# Values estimated by a neural network for real and hypothetical materials

Within ML-r2SCAN with HSE06's shift, amorphous Al79La18Zr3 oxynitride with 38% N (remark: a learned potential made the glass; this method failed a lab check) is found to have an estimated Tauc gap of 4.31 eV.

Within ML-r2SCAN+rVV10, the (112) surface of Hg3Te2S in I41/amd is found to have a surface energy of 0.25 J m-2.

melt-quenched amorphous Al2O3-SiO2-B2O3 (34.6 mol% Al2O3 and 12.5 mol% B2O3, balance SiO2) was studied in ML-r2SCAN+rVV10 (remark: a learned potential made the glass), where its elastic modulus (E) equals 82 GPa.

Within ML-r2SCAN+rVV10 with HSE06 band edges, the TaBO4(100) [I41/amd]/ZrO2(111) [Fm-3m] heterointerface is found to have a barrier height for holes going from TaBO4 to ZrO2 of -0.10 eV.

rhombohedral K2Nd3Te2Se2S in R3m was studied in ML-r2SCAN+rVV10 (remark: 4f levels left out), where its estimated energy gap equals 0.00 eV.

Ba2Si2P in Fmmm was studied in ML-r2SCAN+rVV10, where its ΔEf equals -0.80 eV/atom.

Within ML-r2SCAN+rVV10, orthorhombic BSBr in P212121 is found to have an effective mass of holes of 2.54 m₀.

melt-quenched amorphous Hf97N3 (mass density 2.439 g cm⁻³) was studied in ML-r2SCAN+rVV10 (remark: a learned potential made the glass), where its elastic modulus (E) equals 95 GPa.